Compound	Space group	Case	Method	Lattice thermal conductivity (kL) [W m⁻¹ K⁻¹]
perovskite ScNdO₃	-	evaluated at temperature T = 300 K	ML-r2SCAN+U	5
ZnWN2	P63/mmc	at 300 K	ML-DFT-r2SCAN	18